| Crystal | Symmetry | Method | Formation energy from the elements [eV atom⁻¹] |
|---|---|---|---|
| BaLa4In8Ga6Ru | P4/mmm | ML-r2SCAN meta-GGA | -0.5 |
| CrWSr4 | P-6m2 | ML-r²SCAN+rVV10 | 0.3 |
| Sr2Nb4PbC5 | C2 | ML-r2SCAN meta-GGA | -0.4 |
| ordered Mg0.5Zn0.5Br2 | I4_1cd | ML-r2SCAN meta-GGA | -1.3 |
| Au5Mg3 | Cmmm | ML-r2SCAN meta-GGA | -0.5 |
| BaSc15Ni8Sb7 | I4/mcm | ML-r2SCAN meta-GGA | -0.8 |
| ordered Cs0.5Rb1.5NaNpCl6 | P4_2/m | ML-r²SCAN+rVV10 | -2.4 |
| C6H12CoN8O8 | P-1 | ML-r²SCAN+rVV10 | -0.4 |